# Approximate values from a learned model for real and hypothetical materials

Q: What does ML-DFT (r2SCAN) give for Ba2RhPt3Al4 (P-4m2)?
A: The visible transmittance T_vis at a film thickness of 10 nm is 32.0 %.

Task: estimate the ML-DFT (r2SCAN) result for ScInCu2Ir2 (F-43m).
Answer: visible transmittance T_vis at a film thickness of 10 nm 21.8 %

Task: estimate the ML-DFT (r2SCAN) result for La₃Zr₁₅Mn₁₂Cu₅Au (Pm).
Answer: visible transmittance T_vis at a film thickness of 10 nm 23.0 %

Q: What does ML-DFT (r2SCAN) give for La₄Pd₁₂Cu intermetallic (Im3̄m)?
A: The visible transmittance T_vis at a film thickness of 10 nm is 22.5 %.